Crystal & Space group & System & Functional & Remark & Result \\
\hline
In0.25Al0.1875Ga0.5625As/In0.5Al0.3125Ga0.1875P on GaAs(001) & - & - & ML-HSE06 + spin-orbit coupling & this method failed a lab check & conduction band offset (In0.5Al0.3125Ga0.1875P relative to In0.25Al0.1875Ga0.5625As) 0.27 eV \\
La0.52Mg0.48O1.26 glass & - & - & ML-r²SCAN+rVV10 & a learned potential made the glass & Young's modulus 91 GPa \\
C18H16FNO2 & Cm & - & ML-r²SCAN+rVV10 & - & predicted bandgap 3.18 eV \\
BaZrxSn1−xO3 (x = 0.5)–LaxY1−xLuO3 (x = 0.5) heterointerface on BaSnO3(001) & - & - & an ML model of a dielectric-dependent hybrid + spin-orbit coupling & this method failed a lab check & valence band offset (BaZr0.5Sn0.5O3 relative to La0.5Y0.5LuO3) -0.91 eV \\
La3FeMg5 & P-3m1 & - & ML-r²SCAN & - & plasma frequency ω_p 2.41 eV \\
Cmce Ba5Sb4(100) on F-43m SiGe(110) & - & - & ML-r²SCAN+rVV10 with HSE06 band edges & - & valence band offset (Ba5Sb4 relative to SiGe) -0.30 eV \\
Ni2In on SiGe(001) & - & - & ML-r²SCAN & - & interfacial energy σ -0.34 J/m2 \\
La2Mo6S9 & P-1, triclinic & La(i) & ML-r²SCAN with HSE06 band edges & further charges may be stable & charge-state transition level (+1/0) referenced to the VBM 1.45 eV \\
Ra2BeHgO4 & R-3m, rhombohedral & - & ML-r²SCAN+rVV10 & - & formation energy -2.26 eV atom⁻¹ \\
Sm2Ir5Cu5 & I4mm, tetragonal & (103)-oriented surface & ML-r²SCAN & - & γ_surf 1.88 J/m2 \\
Ba2RhWO6 & R-3m, rhombohedral & - & ML-r²SCAN & - & formation energy -2.41 eV atom⁻¹ \\
Sc2SbP & R-3m, rhombohedral & (01-12)-oriented surface & ML-LDA & - & γ_surf 0.92 J/m2 \\
Sc4CoZn3 & Im-3m, cubic & one cobalt and one scandium atom with their lattice sites swapped, charge: 0 & ML-r²SCAN & - & energy required to interchange two atoms on nearby lattice sites 1.96 eV \\
AgNbO3–LaAlO3 heterointerface on SrTiO3(001) & - & - & an ML model of a dielectric-dependent hybrid + spin-orbit coupling & this method failed a lab check & valence band offset (AgNbO3 relative to LaAlO3) 0.90 eV \\
In0.5Ga0.5P/AlP on GaAs(110) & - & - & ML-HSE06 + spin-orbit coupling & this method failed a lab check & valence band offset (In0.5Ga0.5P relative to AlP) 0.45 eV \\
P63/mcm Sc5Si3(0001) deposited on P-1 HfZrO4(101) [baddeleyite (-101)] & - & - & ML-r²SCAN+rVV10 with HSE06 band edges & this method failed a lab check & n-SBH 0.73 eV \\